Values estimated by a neural network for materials that may not exist (not calculations):

NbIr3 on CdTe(001)
functional: ML-r²SCAN with HSE06 band edges
remark: this method failed a lab check
n-type barrier height: 0.65 eV